Estimates, from a fitted model

Columns: ML-estimated a lattice parameter [Å]; ML-estimated melting temperature T_m [K]; ML-estimated total thermal conductivity [W/mK]; ML-estimated volume per atom [Å³]
ScGeIr3 [Pm-3m] is 4.958 1957 4.48 15.2
EuAg2Al2 [I4/mmm] is 4.529 1169 29.2 21
CdCoH6 [R-3] is 5.980 497 2.08 8.4
PrNb2 [Fd-3m] is 8.10 1577 10.7 22
CaLaRu4 [Fd-3m] is 7.43 1653 10.7 18.7
SmZn4O [F-43m] is 6.99 1341 12.5 15.8
Ho3Co2Si6 [P63/m] is 8.91 1715 12.0 16.8
Mn0.6In2Zn0.4Se4 [I-42m] is 6.94 1237 1.72 27
BaNi1.76Co0.24As2 [I4/mmm] is 4.174 1401 12.3 20
EuMg4Cd2 [I4/mmm] is 9.41 873 22.8 25
Y5Si2.1Ge0.9 [P63/mcm] is 8.81 2114 1.78 24
SrGe4Ir4Pd2 [I-42m] is 7.13 1627 7.4 16.3
Ca2ClN [R-3m] is 3.633 1775 4.78 19.1
Sr(PtSi)2 [P4/nmm] is 4.301 1757 21.6 18.0
NaMnF6 [R-3] is 5.548 585 2.06 13.4
KLa2FeO6 [R-3] is 6.42 1650 2.10 14.0
HfBiAg4 [F-43m] is 7.67 1165 11.6 19.5
Ba0.93Sr0.07KCl3 [Pm-3m] is 6.170 1029 1.14 33
ScInRh [P-62m] is 7.60 1579 17.5 18.7
HfTaP [P-62m] is 5.469 2800 15.6 16.6
Sc0.63Ga0.37N [Fm-3m] is 3.773 2091 6.5 10.8
EuSi12Os4 [Im-3] is 7.52 1811 6.4 14.9
Ag2SnGe3O9 [P63/m] is 7.67 1304 2.47 13.3
Co0.25Fe0.75Sn [P6/mmm] is 5.546 1245 7.0 17.5
Ba3CrSi3 [P63/m] is 10.05 1286 1.16 30
Zn4Al6SeO12 [I-43m] is 8.31 2046 7.1 12.8
MoPt3 [Pm-3m] is 3.878 1946 29.0 14.9
Re2Ga [P63/mmc] is 3.195 2164 27.5 14.5
Sr7H12Br2 [P-6] is 6.99 1224 2.12 16.7
Mn0.94Ge0.85Bi1.99Te4.2S0.8 [P-3m1] is 4.283 875 0.74 29
GaSn [P4/mmm] is 4.684 380 43.9 24
Ba0.91Ca0.09ZrO3 [Pm-3m] is 4.249 2768 5.2 14.7